Read every value below as a machine-learned estimate of what the stated method would give, not as a calculation or measurement. Some random noise has been added.

Surrogate DFT-HSE06 predicts the binding energy E_b (neutral pair from neutral constituents, isolated defects minus complex) for interstitial S next to interstitial Ta in zinc-blende SiGe (F-43m, an ordered alloy) to be about 0.68 eV.
Property: interstitial-to-cluster binding energy; system: a vacancy whose nearest neighbours include one S in diamond-cubic Ge (Fd-3m) with the Zn interstitial attached (remark: all defects neutral); surrogate DFT-HSE06 value: about 3.8 eV.
System: oxygen incorporated on the arsenic sublattice neighboring hydrogen incorporated on the arsenic sublattice in CuAu-I ordered In0.5Ga0.5As (an ordered alloy); functional: surrogate DFT-HSE06; binding energy Eb (neutral defects, positive = bound): 0.33 eV.
Property: binding energy (positive if they attract) (between neutral defects); system: the complex formed by substitutional Al and interstitial Cu (Al_Si–Cu_i) in silicon-I; surrogate DFT-HSE06 value: 1.4 eV.
Surrogate DFT-r2SCAN predicts the best-site segregation energy for the Ag_i defect at the buried interface of Tl (hcp)-covered SiGe(110) (remark: an idealized interface) to be -2.5 eV.
Surrogate DFT-r2SCAN predicts the interfacial dopant segregation energy for interstitial Cu at the junction of Cr3Ge and Ge(111) (remark: an idealized interface) to be -1.8 eV.
For a hafnium interstitial next to carbon substituting for oxygen (Hfᵢ–C_O) in rhombohedral LaAlO₃, the surrogate DFT-HSE06 binding energy (positive if they attract) (between neutral defects) is 6.3 eV.
The surrogate DFT-r2SCAN impurity-modified work of separation for the Au(001)/NiGe(011) junction incorporating N impurities at 5.6e14 cm⁻² (remark: not checked against measurements) is 1.2 J m⁻².
If you need the segregation energy (final minus initial energy as the dopant leaves the semiconductor interior for the best interface site) for an interface between WGe2 and Ge(111) containing Al on the Ge sublattice (remark: an idealized interface), surrogate DFT-r2SCAN gives -0.6 eV.
We report the surrogate r2SCAN+rVV10 relaxed film-substrate work of separation for Ir(001) on rutile-type TiO2(100) with a sheet density of 1.1e15 Cl atoms per cm² trapped beneath the film (remark: this method failed a lab check: a work of adhesion's change between two substrates) as 0.6 J m⁻².
Here the work of separation for the Pt(111)/Pt-terminated PtCoO2(0001) stack with F at an areal density of 12.5 nm^-2 between the layers (remark: this method has passed no lab check, and failed one on pairs that react) is given by surrogate r2SCAN+rVV10 as 2.12 J m⁻².
For a film of Nb(110) on tetragonal zirconia-type HfO2(101) with a sheet density of 4.5e14 H atoms per cm² at the interface (remark: this method failed a lab check: a work of adhesion's change between two substrates), we find the surrogate r2SCAN+rVV10 relaxed adhesion energy (work per area to split the interface, minimized over which surface keeps the impurity) to be 1.83 J m⁻².
Q: What is the surrogate DFT-HSE06 pairing energy (neutral pair from neutral constituents, energy released on pairing) for interstitial Ni next to interstitial S in 4H-SiC (P63mc)? A: 2.30 eV.
